MgInYS4 in I-4; ML-DFT (r2SCAN); maximum longitudinal piezoelectric strain coefficient 11.2 pC/N
Cd4Te3S in P-43m; ML-r2SCAN+rVV10; second-order elastic constant C44 20.6 GPa
Al5As3S3 in Pc; ML-r2SCAN+rVV10 and HSE06; refractive index 2.49
BaHfGe3O9 in P-6c2; ML-DFT (r2SCAN); thin-film piezo coefficient e31f (max.) 0.077 C/m²
Sc8PTe3S3 in R-3m; ML-DFT (r2SCAN); σ_abs/V for a small spherical nanoparticle in water at λ = 400–700 nm 23.1 μm²/μm³
CaFe9Ni5Au5 in Immm; ML-DFT (r2SCAN); R at λ = 450 nm 55.5 %
Cs2UPu2Se6 in C2/m; ML-r2SCAN+rVV10; J_s 0.372 T
Pm-3m LaPb3(110) on R-3 BiI3(01-12); ML-r2SCAN+rVV10; dipole potential step across the interface -1.19 eV
YFeZn4 in P-6m2; ML-DFT (r2SCAN); minimum Drude plasma frequency over polarization directions 2.84 eV
Fm-3m CaO(100)/Im-3m K(110) interface; ML-r2SCAN+rVV10; shortest interfacial contact distance 2.87 Å
Pnma TiSi(110)/I4/mcm Ni2B(211) interface, fit 3; ML-r2SCAN+rVV10; shortest interfacial contact distance 2.08 Å
SnAgAsSe3 in P1; ML-r2SCAN+rVV10; cohesive energy per atom 3.18 eV/atom